Values estimated by a neural network for possibly hypothetical materials (not calculations)

With ML-r2SCAN, we obtain for monoclinic KNaSrGa2O2N2 (P2/m) an estimated band gap E_g of 2.12 eV.
With ML-HSE06, we obtain for cubic Pr12Ni6Sb (Im-3) (remark: 4f levels left out) an estimated band gap E_g of 0.00 eV.
With ML-r2SCAN, we obtain for orthorhombic Fe3Co2Si5 (P2_12_12_1) a ħω_p of 1.41 eV.
With ML-r2SCAN+rVV10, we obtain for non-crystalline GeSbSe (atomic ratio Ge:Sb:Se = 29:34:37) (remark: a learned potential made the glass) an E of 30.0 GPa.